Estimates only: a machine-learned model predicted what each named method would give, and no value below is a calculation or measurement. Some random noise has been added.

The short answer is that the ML-predicted HSE neutral-pair binding energy for a single platinum adatom and a single scandium atom replacing Mo on neighbouring sites in MoS2 monolayer is 2.04 eV.
The value we adopt for the ML-predicted HSE binding energy Eb (energy released on pairing) for neutral defects of Ca substituting for Si neighboring Zr substituting for Si in β-Si3N4 is -0.07 eV.
Entry for a Ca<sub>Cd</sub>-Si<sub>Te</sub> pair in zinc-blende CdTe (F-43m): ML-predicted HSE binding energy (positive if they attract) (between neutral defects) = -0.23 eV.
Here the binding energy of the complex for neutral pair from neutral constituents (isolated defects minus complex) for the antimony-chromium pair (Sb_O–Cr_i) in θ-alumina is given by ML-predicted HSE as about 3.89 eV.
